At the ML-r²SCAN level, Mg5GaSn (C2/m) shows an ε$_{2}$ at 2 eV excluding the intraband (Drude) term of 38.
At the ML-r2SCAN+rVV10 level, Sn4BiSb3 (Pmmm) shows an ε$_{2}$ at 2 eV excluding the intraband (Drude) term of 19.
At the ML-r²SCAN level, Y$_{2}$Ge$_{3}$As$_{5}$Rh$_{7}$ (R$\bar{3}$m) shows an ε$_{2}$ at 2 eV excluding the intraband (Drude) term of 20.
At the ML-r²SCAN level, Ag$_{4}$Mg$_{2}$Sr$_{3}$ (C2/m) shows an ε$_{2}$ at 2 eV excluding the intraband (Drude) term of 8.
According to ML-r²SCAN, BiZr$_{4}$ (Imma) has an ε$_{2}$ at 2 eV excluding the intraband (Drude) term of 23.
At the ML-r²SCAN level, La6V7Ga10Rh12 (Cmce) shows an ε$_{2}$ at 2 eV excluding the intraband (Drude) term of 24.
According to ML-r²SCAN, Bi$_{2}$AuCa$_{6}$ (P4$_{2}$/mnm) has an ε$_{2}$ at 2 eV excluding the intraband (Drude) term of 9.
At the ML-r²SCAN level, Hf$_{2}$AlS$_{4}$ (Fd$\bar{3}$m) shows an ε$_{2}$ at 2 eV excluding the intraband (Drude) term of 1.6.
At the ML-r²SCAN level, LaAuAs (P63/mmc) shows an ε$_{2}$ at 2 eV excluding the intraband (Drude) term of 20.
According to ML-r²SCAN, GaIr$_{2}$Y$_{2}$ (C2/c) has an ε$_{2}$ at 2 eV excluding the intraband (Drude) term of 16.
At the ML-r²SCAN level, TiNb3V3Zn3Ge3 (Amm2) shows an ε$_{2}$ at 2 eV excluding the intraband (Drude) term of 23.
At the ML-r²SCAN level, HfIr3Zn2 (P4/mmm) shows an ε$_{2}$ at 2 eV excluding the intraband (Drude) term of 18.
According to ML-r²SCAN, Hf2V15Zn4Cr12Ru3 (R-3m) has an ε$_{2}$ at 2 eV excluding the intraband (Drude) term of 32.
According to ML-r²SCAN, GaRu$_{2}$YC (Cmcm) has an ε$_{2}$ at 2 eV excluding the intraband (Drude) term of 19.
According to ML-r²SCAN, Pt$_{2}$HfSi$_{2}$ (P4/nmm) has an ε$_{2}$ at 2 eV excluding the intraband (Drude) term of 19.
According to ML-r²SCAN, Pt$_{2}$Ir$_{2}$Ni$_{9}$Co$_{3}$Cr$_{2}$ (P4/mmm) has an ε$_{2}$ at 2 eV excluding the intraband (Drude) term of 28.